Properties predicted by machine learning (not first-principles results).

[ML-r2SCAN] NaBaBiWO6 [P2_1/m]: E_form = -2.3 eV atom⁻¹
[ML-r2SCAN+rVV10] ZrP2S [Pm]: E_form = -1.1 eV atom⁻¹